Estimated by a model fitted to DFT

The Re interstitial carrying total charge +1 in HfO2 (polar orthorhombic) was studied in ML-estimated HSE06, where its diffusion barrier equals 2.76 eV.